Values estimated by a neural network for materials that may not exist (not simulated directly).

ML-r2SCAN+rVV10 shifted to the HSE06 gap run on C12H22Ag4 (P-1) finished: direct absorption edge (α = 1 μm⁻¹) = 4.12 eV
ML-r2SCAN+rVV10 shifted to the HSE06 gap run on TeTcI6 (P-31m) finished: direct absorption edge (α = 1 μm⁻¹) = 1.74 eV
ML-r2SCAN shifted to the HSE06 gap run on CuCa2O2Br (R-3m) finished: direct absorption edge (α = 1 μm⁻¹) = 4.32 eV
ML-r2SCAN+U shifted to the HSE06 gap run on BaMn2Tc4O11 (Cc) finished: direct absorption edge (α = 1 μm⁻¹) = 1.97 eV